# Predictions of a model fitted to DFT for materials that may not exist

ML-r²SCAN gives the (010) surface of Ta4V9Sn7O42 (space group C2221) a surface energy γ of 0.87 J/m^2.

ML-r²SCAN predicts that ZrWB4 (space group Cmmm) has an unscreened plasma frequency of 5.05 eV.

ML-r2SCAN with hybrid band edges predicts that a-Sc0.9Hf0.1O1.5 on a GaN substrate (remark: a learned potential made the glass; this method failed a lab check) has a conduction band offset (insulator relative to the semiconductor) of 1.68 eV.

ML-r²SCAN gives SrCo5Si2Pd6Au3 (space group Immm) an incompressibility of 146 GPa.

ML-PBEsol predicts that the (110) surface of TaW3B4 (space group Pmm2) has a surface energy γ of 2.91 J/m^2.

ML-r2SCAN with HSE06 band edges predicts that the point defect Li_Cd in cadmium arsenate (space group P21/c) (remark: further charges may be stable) has an acceptor ionization energy (0/-) of 1.18 eV.

ML-r2SCAN+rVV10 with HSE06 band edges predicts that Fm-3m Li2O(111) on Fm-3m GeTe(110) has a VBO (film relative to the substrate) of -1.13 eV.

ML-r2SCAN+U and HSE06 predicts that YZn3Co4F20 (space group R3m) has a high-frequency dielectric constant ε∞ of 2.48.

ML-HSE06 gives Mg2FGaSe5 (space group Cmc21) an estimated electronic band gap of 1.78 eV.

ML-r2SCAN, quasi-harmonic to first order gives Er2SiO4Se (space group Pbcm) a mean linear thermal expansion coefficient at 300 K from r2SCAN of 9.1 ppm/K.

ML-r2SCAN+rVV10 predicts that Fr2KScBr6 (space group P2/m) has a me* of 8.1 m_0.

ML-r2SCAN+rVV10 predicts that monolayer HfSe2 on Pt(110) has an unrelaxed work of separation W_sep of 1.48 J/m^2.

ML-r²SCAN predicts that TlCdHfF7 (space group Cmcm) has a static relative permittivity of 14.3.

ML-r²SCAN gives K24AlIn3P12 (space group I-4) (temperature: 300) a lattice contribution to the thermal conductivity at 300 K (directional average, single isotope per element, r2SCAN + BTE) of 0.57 W/mK.

ML-r²SCAN predicts that La3CdTe10Pd5 (space group P-4m2) has an unscreened plasma frequency of 2.90 eV.

ML-HSE06 gives the point defect Br_O in In(SeO3)(OH) (space group P-1) (remark: further charges may be stable) a donor level (+/0) above Ev of 3.13 eV.

ML-r²SCAN predicts that a NbPt gate on a-Al2O3 (remark: a learned potential made the glass; this method failed a lab check) has a Φm,eff of 4.37 eV.

ML-r²SCAN gives the (111) surface of PrSbO4 (space group P21/c) a surface energy γ of 1.05 J/m^2.

ML-r²SCAN gives ruthenium in cobalt at 600 K a grain boundary segregation free energy of -0.23 eV.

ML-r2SCAN+rVV10 predicts that C2HCsN8 (space group Pc) has an incompressibility of 18.1 GPa.

ML-r²SCAN gives Zr and Ge on each other's sites in Ta3Zr2Ge4 (space group C2/m) (charge: 0) an antisite pair formation energy (nearby sites) of 3.10 eV.

ML-r2SCAN with HSE06 band edges predicts that the Co2Si/Si (111) interface, with interfacial Sc (remark: this method failed a lab check) has an n-SBH of 0.32 eV.

ML-r2SCAN+rVV10 predicts that amorphous Si55Ba24B21 oxynitride with 21% N (remark: a learned potential made the glass) has a per-atom formation energy of -2.58 eV/atom.

ML-r2SCAN+U+rVV10 predicts that MoPr2O6 (space group Pmn21) (remark: 4f levels left out) has an estimated electronic band gap of 2.89 eV.